Neural-network predictions for possibly hypothetical materials (not first-principles results)

Calculations on a (01-12)-oriented CuNiSe<sub>4</sub> surface [R3m] with ML-r2SCAN+D4 yield a surface energy of 0.40 J m-2.
With ML-r²SCAN, we obtain for a (011)-oriented La<sub>2</sub>RuGe<sub>3</sub> surface [Fmmm] a surface energy of 1.07 J m-2.
With ML-r²SCAN, we obtain for a (211)-oriented Sc<sub>15</sub>MoN<sub>16</sub> surface [Im-3m] a surface energy of 2.31 J m-2.
Calculations on a (22-1)-oriented LiNb<sub>3</sub>O<sub>8</sub> surface [C2/c] with ML-r²SCAN yield a surface energy of 0.92 J m-2.
With ML-r2SCAN+rVV10, we obtain for a (100) slab of intermetallic BaTh2 [#11] a surface energy of 0.60 J m-2.
With ML-r²SCAN, we obtain for a (010)-oriented Sm<sub>7</sub>YSi<sub>8</sub>O<sub>28</sub> surface [Cc] a surface energy of 1.38 J m-2.
With ML-r²SCAN, we obtain for the (10-10) surface of Sr2Pt7 [P-3m1] a surface energy of 1.46 J m-2.
Calculations on a (105)-oriented Nb<sub>5</sub>Y<sub>2</sub>Sb surface [I4/mcm] with ML-PBEsol yield a surface energy of 1.64 J m-2.
With ML-r2SCAN+rVV10, we obtain for a (001)-oriented RbTlCl<sub>4</sub> surface [P2<sub>1</sub>/c] a surface energy of 0.16 J m-2.
Calculations on the (001) surface of MgTi2N3 [Immm] with ML-r²SCAN yield a surface energy of 1.35 J m-2.
Calculations on a (201)-oriented Ca<sub>2</sub>Ac<sub>2</sub>O<sub>5</sub> surface [Cmce] with ML-r2SCAN+rVV10 yield a surface energy of 1.17 J m-2.
With ML-r²SCAN, we obtain for a (100)-oriented Y<sub>2</sub>Cu<sub>2</sub>Zn surface [Immm] a surface energy of 1.31 J m-2.